Surrogate-model predictions

surrogate r²SCAN+rVV10 gives a ZrGe(001)/Cd(10-10) junction a work of separation of 1.63 J/m².
surrogate r²SCAN+rVV10 gives Pm-3m Ni3Ge(111) on C2/m In2Ge2O7(010) (remark: this method failed a lab check: work of separation) a work of separation of 1.51 J/m².
surrogate r²SCAN+rVV10 predicts that a Sr2NI(11-20)/CeO2(111) junction has a work of separation of 0.74 J/m².
surrogate r²SCAN+rVV10 gives a ThGe(100)/NiSb(10-11) junction a work of separation of 2.34 J/m².
surrogate r²SCAN+rVV10 gives Immm V3B4(110) on R3m KBrO3(11-20) (remark: this method failed a lab check: work of separation) a work of separation of 3.52 J/m².
surrogate r²SCAN+rVV10 predicts that a TaN(10-10) [P-6m2]/CaO(100) junction (remark: this method failed a lab check: work of separation) has a work of separation of 0.72 J/m².
surrogate r²SCAN+rVV10 predicts that a HfSiO4(100)/GdInO3(10-10) junction has a work of separation of 2.05 J/m².
surrogate r²SCAN+rVV10 predicts that Ibam SiS2(010) on Fm-3m LiF(100) has a work of separation of 0.21 J/m².
surrogate r²SCAN+rVV10 predicts that a Fe(110)/RuB2(210) (ruthenium diboride structure) stack (remark: this method has passed no lab check, and failed one on pairs that react) has a work of separation of 3.85 J/m².
surrogate r²SCAN+rVV10 predicts that a Nb6C5(021)/Cu2GeTe3(121) junction has a work of separation of 1.92 J/m².
surrogate r²SCAN+rVV10 predicts that an AlInP2(001) [zincblende (100)]/MgS(100) junction has a work of separation of 0.45 J/m².
surrogate r²SCAN+rVV10 predicts that an InAs(111)A/SrIn2P2(0001) junction has a work of separation of 1.2 J/m².
surrogate r²SCAN+rVV10 gives a HfN(100)/SrIn2O4(001) junction (remark: this method failed a lab check: work of separation) a work of separation of 2.8 J/m².
surrogate r²SCAN+rVV10 predicts that a V3Ge(100)/K2PtCl6(100) junction (remark: this method failed a lab check: work of separation) has a work of separation of 1.64 J/m².
surrogate r²SCAN+rVV10 gives a Pd16S7(110)/Mo2N(101) junction a work of separation of 4.53 J/m².
surrogate r²SCAN+rVV10 gives a LaGa2(0001)/cubic CdS(111)B junction (remark: this method failed a lab check: work of separation) a work of separation of 2.55 J/m².
surrogate r²SCAN+rVV10 predicts that a Sr3Ti2O7(001)/Cu2CdSiSe4(010) junction has a work of separation of 0.41 J/m².
surrogate r²SCAN+rVV10 gives a VB(010)/MgAg(100) junction a work of separation of 2.85 J/m².
surrogate r²SCAN+rVV10 predicts that Ti(0001) on W2C(101) (ζ-Fe2N structure) (remark: this method has passed no lab check, and failed one on pairs that react) has a work of separation of 5.39 J/m².
surrogate r²SCAN+rVV10 gives a ZnV2O6(201)/Tm2O2S(0001) junction a work of separation of 1.09 J/m².
surrogate r²SCAN+rVV10 gives a Pd7Se4(010)/Ti3AlC(110) junction a work of separation of 4.9 J/m².
surrogate r²SCAN+rVV10 gives P4/mbm Ta3B2(110) on Imma Zn2SnO4(100) [spinel (110)] (remark: this method failed a lab check: work of separation) a work of separation of 3.48 J/m².
surrogate r²SCAN+rVV10 predicts that a TiAl(110)/SrF2(110) junction (remark: this method failed a lab check: work of separation) has a work of separation of 0.7 J/m².
surrogate r²SCAN+rVV10 predicts that a Cu(100)/ZnCr2O4(100) junction (remark: this method failed a lab check: work of separation) has a work of separation of 1.99 J/m².